Machine-learning estimates for known or invented materials

Formula; Space group; System; Functional; Remark; Result
SrYO(BO₃); Pm3̄m, no. 221; -; ML-r²SCAN+U; -; CBM effective mass 0.51 mₑ
a-Zn₀.₄₅Si₀.₃₂W₀.₂₃Ox; -; -; ML-r²SCAN+rVV10; a learned potential made the glass; formation energy -2.27 eV atom⁻¹
GaSb₀.₇₅P₀.₂₅/In₀.₈₁₂₅Al₀.₁₈₇₅As₀.₁₂₅P₀.₈₇₅ heterostructure on a (001) In₀.₁₈₇₅Al₀.₈₁₂₅As substrate; -; -; ML-HSE06 + spin-orbit coupling; this method failed a lab check; valence band lineup (GaP₀.₂₅Sb₀.₇₅ measured from In₀.₈₁₂₅Al₀.₁₈₇₅As₀.₁₂₅P₀.₈₇₅) 1.14 eV
Cr(110) on Ti-ended Ti5Si3(0001) (Mn5Si3 structure); -; -; ML-r²SCAN+rVV10; this method failed a lab check; work of interfacial separation per unit area 3.32 J/m2
C₃Zr–a-Al₂O₃ interface; -; -; ML-r²SCAN; a learned potential made the glass; work per unit area to separate the interface without relaxation 1.38 J/m2
CdCu₃Ni₂S₆O₃; P2₁, no. 4; -; ML-r²SCAN; without LO-TO splitting; highest optical phonon frequency at Γ 723 cm^-1
Ge0.96875Sn0.03125/AlAs0.5Sb0.5 on Ge(110); -; -; ML-HSE06 + spin-orbit coupling; this method failed a lab check; conduction band lineup (AlAs₀.₅Sb₀.₅ measured from Ge₀.₉₆₈₇₅Sn₀.₀₃₁₂₅) -0.18 eV
TiZn; Pm-3m; (211) surface; ML-r²SCAN; -; γ_surf 2.14 J/m2
PbCoPuO₆; P3̄1c, no. 163; -; ML-r²SCAN+U; -; shear modulus 38.4 GPa
NiSb₂(110) (Pnnm) deposited on Li₂O(111) (Fm3̄m); -; -; ML-r²SCAN+rVV10 with HSE06 band edges; this method failed a lab check; n-SBH 5.13 eV
amorphous SiO₂–HfO₂ dielectric stack incorporating a layer of Bi–Sr–O with cation fractions of 75% Bi and 25% Sr; -; -; ML-r²SCAN; "a learned potential made the glass; this method failed a lab check; the HfO2 is largely crystalline"; ΔVth -0.902 V
KRh; R-3m; -; ML-r²SCAN; -; formation energy per atom 0.18 eV atom⁻¹
Ti4Cr2InGe; P-4m2; (112) surface; ML-RPBE; -; E_ads(H) from RPBE -0.99 eV
Cr₃Si–BP(110) interface; -; -; ML-r²SCAN; -; interfacial energy σ 2.54 J/m2
KLiWSe₄(100); I4̄, no. 82; -; ML-r²SCAN; -; valence band maximum below the vacuum level 6.02 eV
amorphous silicon boron magnesium aluminum oxynitride (Si₀.₆₉B₀.₁₈Mg₀.₀₉Al₀.₀₄O₁.₃₀₉N₀.₃₂₇); -; -; ML-r²SCAN+rVV10; a learned potential made the glass; formation energy -2.46 eV atom⁻¹
Pr₃GdN(210); Pm3̄m, no. 221; -; ML-r²SCAN; -; work function 2.80 eV
SiB₃(100) (Imma)/LaAlO₃(100) (Pm3̄m) interface, lattice match 2; -; -; ML-r²SCAN+rVV10 with HSE06 band edges; -; valence band lineup (SiB₃ measured from LaAlO₃) 2.85 eV
NaV(HPO₄)₂(131̄); C2/c, no. 15; from the bulk band edges; ML-r²SCAN+U; -; valence band maximum below the vacuum level 6.33 eV
CdBe3O4; P3m1; Cd and Be on each other's sites, charge: 0; ML-r²SCAN; -; swap energy ΔE_swap for two nearby atoms -0.30 eV
GaSb₀.₈₇₅As₀.₁₂₅/Ga₀.₅₆₂₅In₀.₄₃₇₅As heterostructure on a (001) InP substrate; -; -; ML-HSE06 + spin-orbit coupling; this method failed a lab check; valence band lineup (GaAs₀.₁₂₅Sb₀.₈₇₅ measured from In₀.₄₃₇₅Ga₀.₅₆₂₅As) 0.72 eV
InSi18As6; P-31m; -; ML-r²SCAN; -; bulk modulus 34.1 GPa
TaSn₂–O-terminated diamond(110) interface; -; -; ML-r²SCAN with HSE06 band edges; this method failed a lab check; n-SBH 3.60 eV
Al₀.₃₇₅Ga₀.₆₂₅P₀.₅Sb₀.₅/Ga₀.₅₆₂₅In₀.₄₃₇₅P heterostructure on a (001) Si substrate; -; -; ML-HSE06 + spin-orbit coupling; this method failed a lab check; valence band lineup (Al₀.₃₇₅Ga₀.₆₂₅P₀.₅Sb₀.₅ measured from In₀.₄₃₇₅Ga₀.₅₆₂₅P) 0.76 eV